Estimated by a model fitted to DFT

## β-trisilicon tetranitride, Se replacing N next to an interstitial vanadium atom
ML-HSE06 results
remark: shallow levels aren't counted
(+/0) level relative to the valence band maximum: 3.95 eV

## In2O3, Cl on O moving with a neighbouring V_O in charge state +1, bixbyite
ML-r2SCAN results
activation energy for migration: 2.62 eV

## rutile TiO2 (P42/mnm), C substituting for O adjacent to the Cu_i defect
surrogate HSE06 results
remark: shallow levels aren't counted
+8/+7 charge-state transition energy above the VBM: 1.02 eV

## alpha-GaN, manganese replacing a gallium atom beside a chlorine atom occupying a nitrogen site
ML-estimated HSE06 results
energy lowering upon pairing, Cl_N(+2) + Mn_Ga(-1) → Cl_N–Mn_Ga(+1): 1.49 eV